Surrogate-model predictions

[ML-estimated HSE06] monoclinic hafnium oxide, complex of a La substitutional on Hf and a P substitutional on O (LaHf–PO): E_bind for La_{Hf}^-1 + P_{O}^+1 -> (La_{Hf}-P_{O})^0 (isolated defects minus complex) = 0.84 eV